Calculated results with some random noise added

formula  space group  system  method  binding energy of the complex formed via Sn_Hf(0) + O_i(-2) → Sn_Hf–O_i(-2) [eV]
monoclinic HfO2  P21/c  nearest-neighbour configuration of O at an interstitial site and one Sn atom in place of a host Hf atom  approximate HSE06  -0.18